# A fitted model's guesses for materials that may not exist (not first-principles results)

Calculations on Au7Cu16WO32 (space group P1, triclinic) with ML-r²SCAN+U yield a K0 of 130 GPa. Calculations on amorphous Ti39B31Si30 oxide with ML-r²SCAN (remark: a learned potential made the glass) yield an ε(0) of 7.9. With ML-r²SCAN, we obtain for the (0001) surface of V9P4Se8 (space group P3m1) a specific surface energy of 0.06 J/m2. With ML-r²SCAN, we obtain for Hf4Sn3 (space group P6/mmm, hexagonal) a ħω_p of 3.43 eV. Calculations on Be5Tl2In12Si5As4P20 (space group I-42m, tetragonal) with ML-r²SCAN yield an ion-clamped dielectric constant (r²SCAN) of 10.5. Calculations on hexagonal elpasolite Cs2NaGaF6 with ML-HSE yield a high-frequency dielectric constant of 2.16. Calculations on Sr2LiTi2Co2TeO12 (space group P1, triclinic) with ML-r²SCAN+U yield a CBM effective mass of 6.3 mₑ. With ML-r²SCAN, we obtain for Cl in Mo at 600 K a GB segregation free energy of -2.25 eV.